Machine-learning estimates, not calculations

| Formula | Functional | Remark | Work of separation [J/m²] |
|---|---|---|---|
| tetragonal Cu2HgGeS4 (110)/tetragonal CuAlS2 (110) | estimated r²SCAN+rVV10 | - | 1.08 |
| orthorhombic GdGaO3 (001)/cubic AlP (110) | estimated r²SCAN+rVV10 | - | 2.07 |
| Pnnm CuSe2(001) on P63/mmc Ti2GaN(0001) | estimated r²SCAN+rVV10 | - | 4.22 |
| trigonal Ni2In3 (01-11)/cubic CaTe (100) | estimated r²SCAN+rVV10 | this method failed a lab check: work of separation | 0.61 |